{"compound": "strontium calcium molybdenum oxide Sr6Ca9Mo5O15", "space_group": "Cmcm", "system": "at 300 K", "method": "ML-DFT (r2SCAN)", "frequency at 50% cumulative lattice thermal conductivity [cm⁻¹]": 61}
{"compound": "intermetallic MnCu6Ir6W2", "space_group": "R3", "method": "ML-DFT (r2SCAN)", "saturation magnetic polarisation Js [T]": 0.01}
{"compound": "Mn2Se3O8", "space_group": "C2/c", "method": "ML-r2SCAN+U", "average sound speed v_avg [km s⁻¹]": 2.5}
{"compound": "Ga3NO3", "space_group": "Pnma", "method": "ML-DFT (r2SCAN)", "below-bandgap Fresnel reflectance": 0.12}